Surrogate-model predictions

compound	space group	case	method	migration barrier [eV]
GaN	P63mc	Zr migration by the interstitial mechanism, wurtzite, charge +2	surrogate HSE06	1.97
rutile TiO2	-	vacancy-mediated Be diffusion on the Ti sublattice, -6 charge state	ML-estimated HSE06	1.46